Approximate values from a learned model.

C8H10Mg2F4N4O2 (P2_1/c) by ML-r2SCAN+rVV10 -> enthalpy of formation -0.97 eV per atom